# ML estimates

Task: estimate the ML-r2SCAN+rVV10 with HSE06 band edges result for a Cu(111) (Fm-3m)/K3OI(100) (Pm-3m) Schottky contact (remark: this method failed a lab check).
Answer: electron barrier 0.41 eV

Q: What does ML-r2SCAN+rVV10 give for the Ag–S antisite pair in orthorhombic YAg5S4 (space group Immm) (charge: 0)?
A: The energy to exchange two nearby atoms is 2.37 eV.

Q: What does ML-r2SCAN+rVV10 give for monoclinic HgBe2Se3 (space group Cc)?
A: The mean lattice thermal conductivity with one isotope of each element at 300 K by the Boltzmann equation in r2SCAN is 2.89 W/(m K).

Task: estimate the ML-r²SCAN result for a dilute Sn impurity in body-centered tetragonal indium metal.
Answer: heat of solution from its element 0.41 eV

Task: estimate the ML-HSE06 with spin–orbit coupling result for the junction between InP1−xSbx (x = 0.4375) and GaSb, (001) orientation, at the in-plane lattice constant of InP0.75Sb0.25 (remark: this method failed a lab check).
Answer: electron barrier from the first layer into the second 0.48 eV

Task: estimate the ML-HSE06 with spin–orbit coupling result for the junction between HgxZn1−xS (x = 0.375) and In0.1875Al0.8125As0.6875Sb0.3125, (001) orientation, at the in-plane lattice constant of In0.25Ga0.75As (remark: this method failed a lab check).
Answer: hole barrier from the first layer into the second -1.11 eV

Q: What does ML-r²SCAN give for rhombohedral PdPt4Te8 (space group R-3m)?
A: The resistivity at 300 K is 38.0 μΩ cm.

Task: estimate the ML-r2SCAN with hybrid band edges result for an amorphous Ti0.7Ba0.3O1.7/4H-SiC stack (remark: a learned potential made the glass; this method failed a lab check).
Answer: electron barrier -0.07 eV